Surrogate-model predictions

- theta-Al2O3 (C2/m), complex of Mn replacing an Al atom and substitutional Y on the Al sublattice: ML-HSE06 (remark: shallow levels aren't counted) (0/-1) level measured from the valence band maximum 3.31 eV
- α-quartz SiO2 (P3221), As on Si's site next to interstitial Na: estimated HSE06 pair binding energy at total charge +1 0.32 eV
- HfO2 (Pca21), Lu on Hf's site next to S on O's site: surrogate HSE06 binding energy (attraction positive) for Lu_Hf(-1) + S_O(+6) → Lu_Hf–S_O(+5) 1.39 eV
- wurtzite BeO, C on O's site next to a vacancy of Be: ML-estimated HSE06 binding energy for E_F pinned at mid-gap 0.48 eV
- 4H-SiC, Co interstitial next to O substituting for C: surrogate HSE06 (remark: shallow levels aren't counted) transition level for +1/0 relative to the VBM 2.6 eV
- diamond, C vacancy next to a Co atom at an interstitial site: surrogate HSE06 (remark: shallow levels aren't counted) position of the -1/-2 level above the VBM 4.88 eV
- cuprite Cu2O, As on O's site next to interstitial F: estimated HSE06 (remark: shallow levels aren't counted) thermodynamic +1/0 level above the valence band 0.39 eV
- monoclinic ZrO2 (P21/c), complex of Ba at a site normally held by Zr and H at an interstitial site at nearest-neighbour separation: estimated HSE06 (remark: shallow levels aren't counted) -1/-3 level relative to the VBM 4.29 eV
- bulk hexagonal BN, N_B-V_B complex: ML-predicted HSE06 (remark: shallow levels aren't counted) transition level above valence band (0/-1) 2.67 eV
- zinc-blende GaAs, indium in place of one gallium atom next to tin at a gallium site: surrogate HSE06 pair binding energy for a Fermi level at mid-gap -0.02 eV
- wurtzite GaN (P63mc), La on Ga's site next to Y on Ga's site: ML-HSE06 neutral complex dissociation energy -0.05 eV
- HfZrO4 (Pc), nearest-neighbour configuration of Li at a site normally held by Zr and a single C atom replacing O, an ordered alloy: ML-estimated HSE06 binding energy (positive if they attract) (Fermi level at mid-gap) 4.05 eV
- β-Ga2O3, nearest-neighbor pair of a Ga interstitial and Y at a Ga site: ML-predicted HSE06 binding energy at E_F = mid-gap 0.31 eV
- anatase TiO2, chlorine at an oxygen site next to tantalum replacing a titanium atom: ML-HSE06 energy released by the reaction Cl_O(+1) + Ta_Ti(+1) → Cl_O–Ta_Ti(+2) -0.33 eV
- β-Si3N4, nearest-neighbour configuration of one As atom in place of a host N atom and a single Sn atom replacing Si: surrogate HSE06 (remark: shallow levels aren't counted) +3/+2 level relative to the VBM 0.11 eV
- bulk 2H-WS2, Si_W-Sn_W pair: estimated HSE06 (remark: shallow levels aren't counted) ε(-2/-3) measured down from the conduction band edge 0.2 eV
- wurtzite AlN (P63mc), substitutional zinc on the aluminum sublattice paired with a nitrogen interstitial: ML-estimated HSE06 (remark: shallow levels aren't counted) (-2/-4) level measured from the valence band maximum 5.42 eV
- GaP (F-43m), migration of interstitial lanthanum, zinc-blende, charge +3: ML-HSE06 migration barrier 1.55 eV
- GeO2 (P42/mnm), interstitial Co atom carrying total charge +3, rutile: estimated r2SCAN activation energy for migration 1.48 eV
- InGaZnO4 (P2/m), tungsten at an indium site paired with a Be_i interstitial, an ordered alloy: ML-HSE06 neutral binding energy -0.25 eV
- fluorite CaF2, rhenium in place of one calcium atom beside nitrogen at a fluorine site: ML-HSE06 (remark: shallow levels aren't counted) ε(-2/-3) referenced to the valence band edge 9.2 eV
- tetragonal rutile SnO2, H_i defect paired with Sc at a site normally held by Sn at nearest-neighbour distance: estimated HSE06 binding energy (positive if they attract) (Sc_Sn(0) + H_i(+1) → Sc_Sn–H_i(+1)) 0.48 eV